Calculated results with some random noise added

When a nearest-neighbor pair of a H atom at an interstitial site and a vacant O site in hexagonal GeO2 is calculated with approximate HSE06, the neutral-state association energy is 0.46 eV.
When the C_O-Ta_Hf complex in HfO2 (space group Pca21) is calculated with approximate HSE06, the energy of the -1/-3 transition above the valence band top is 5.37 eV.
We ran approximate HSE06 on the nearest-neighbour configuration of a single Y atom replacing Al and one O atom in place of a host N atom in wurtzite AlN (space group P63mc) and found that its binding energy with pair and constituents neutral is 1.12 eV.
We ran approximate HSE06 on a complex of C at a N site and a C_N substitution in wurtzite GaN and found that its pair binding energy (C_N(-1) + C_N(0) → C_N–C_N(-1)) is 0.33 eV.
When Al on the Y sublattice paired with an empty O lattice site at nearest-neighbour distance in cubic Y2O3 (space group Ia-3) is calculated with approximate HSE06, the ε(+1/0) referenced to the valence band edge is 4.5 eV.
We ran approximate HSE06 on a complex of a V_Ge vacancy and interstitial Li in diamond-cubic Ge (space group Fd-3m) (remark: the atom fills the vacancy) and found that its binding energy associated with v_Ge(-1) + Li_i(+1) → v_Ge–Li_i(0) is 0.86 eV.
When Ca on Al's site next to La on Al's site in corundum (Al2O3) is calculated with approximate HSE06, the pair binding energy at total charge -1 is 0.62 eV.
We ran approximate HSE06 on Ge on Ga's site next to Zr on Ga's site in β-Ga2O3 (remark: at or just beyond a band edge in HSE06) and found that its +2/0 level below the conduction band minimum is -0.21 eV.
When the first-neighbour pair formed by substitutional Be on the B site and Be on the B sublattice in BN (space group F-43m) is calculated with approximate HSE06 (remark: a level of Be_B–Be_B(0) may be missing), the ε(0/-1) above the valence band maximum is 0.37 eV.
We ran approximate HSE06 on the Sr_Hf-Sr_Hf complex in Hf0.5Zr0.5O2 in hafnia's polar orthorhombic form, with Hf and Zr in alternate (001) planes (remark: the host may rearrange around Sr_Hf–Sr_Hf(0)) and found that its binding energy for all-neutral constituents is 0.01 eV.
When a complex of the V_Si defect and a single Li interstitial at nearest-neighbour separation in α-quartz SiO2 is calculated with approximate HSE06 (remark: v_Si(-3) may not be converged), the energy lowering upon pairing, v_Si(-3) + Li_i(+1) → v_Si–Li_i(-2) is 4.87 eV.
We ran approximate HSE06 on the Co_i defect paired with In on the Si sublattice at nearest-neighbour distance in diamond cubic Si (space group Fd-3m) and found that its fixed-charge binding energy for In_Si(-1) + Co_i(+1) → In_Si–Co_i(0) is 0.26 eV.